These calculated values have been blurred a little, so none is exact

When In on Hf's site next to Ti on Hf's site in monoclinic HfO2 [P21/c] is calculated with approximate hybrid DFT (HSE06) (remark: the host may rearrange around In_Hf–Ti_Hf(+1)), the donor level (1+/0) above E_v is 0.51 eV.

When a pair made of a substitutional Te dopant and a Cl interstitial in diamond cubic Si [Fd-3m, no. 227] is calculated with approximate hybrid DFT (HSE06), the E_b for neutral defects (> 0 is attractive) is 1.18 eV.

When As(i) migration in rhombohedral LaAlO3 [R-3c, no. 167] (q = -1) is calculated with approximate DFT (r2SCAN) (remark: r2SCAN's barrier changed by -0.35 eV from the smaller supercell to the larger, so it may not be converged in the cell's size), the migration barrier for 3D percolation is 0.9 eV.

When a pair made of Ge on the Si site and a vacant C site in 4H-SiC [P63mc, no. 186] is calculated with approximate hybrid DFT (HSE06), the E_b for neutral defects (> 0 is attractive) is 0.74 eV.

When a pair made of F on the O site and Si on the Ga site in monoclinic Ga2O3 is calculated with approximate hybrid DFT (HSE06), the E_b for neutral defects (> 0 is attractive) is -1.4 eV.

When Ge on Ga's site next to Ge on Ga's site in wurtzite GaN [P63mc] is calculated with approximate hybrid DFT (HSE06), the E_b for E_F at midgap (> 0 is attractive) is -0.87 eV.

When a pair made of N on the O site and Si on the Al site in alpha-Al2O3 is calculated with approximate hybrid DFT (HSE06), the donor level (1+/0) above E_v is 2.25 eV.

When a pair made of F on the O site and Ti on the Hf site in hafnon (HfSiO4) is calculated with approximate hybrid DFT (HSE06), the donor level (1+/0) above E_v is 3.45 eV.

We ran approximate hybrid DFT (HSE06) on a pair made of a substitutional As dopant and a substitutional Mg dopant in C [Fd-3m, no. 227] and found that its E_b for As(C)^1+ + Mg(C)^0 ⇌ (As(C)-Mg(C))^1+ (> 0 is attractive) is 2.19 eV.

When a pair made of Al on the Si site and N on the O site in alpha-quartz SiO2 is calculated with approximate hybrid DFT (HSE06), the E_b for Al(Si)^1- + N(O)^0 ⇌ (Al(Si)-N(O))^1- (> 0 is attractive) is -0.3 eV.

When Sn on In's site next to interstitial H in CuAu-I ordered InGaAs2 [P-4m2] (an ordered alloy) is calculated with approximate hybrid DFT (HSE06), the E_b for Sn(In)^1+ + H(i)^1+ + 2 e⁻ ⇌ (Sn(In)-H(i))^0 (> 0 is attractive) is 0.01 eV.

When a pair made of Sc on the Hf site and a H interstitial in ordered Hf0.5Zr0.5O2 [Pc, no. 7] (ordered mixed crystal) is calculated with approximate hybrid DFT (HSE06), the E_b for E_F at the CBM (> 0 is attractive) is 0.17 eV.

When Cl on O's site next to N on O's site in monoclinic ZrO2 [P21/c] is calculated with approximate hybrid DFT (HSE06) (remark: Cl_O–N_O(+5) may not be converged), the E_b for Cl(O)^1+ + N(O)^4+ ⇌ (Cl(O)-N(O))^5+ (> 0 is attractive) is 0.18 eV.

When B on N's site next to a vacancy of N in h-BN [P63/mmc] is calculated with approximate hybrid DFT (HSE06), the donor level (1+/0) above E_v is 1.86 eV.

We ran approximate hybrid DFT (HSE06) on a pair made of Mg on the Ga site and Mg on the Ga site in cubic GaP and found that its E_b for neutral defects (> 0 is attractive) is 0.32 eV.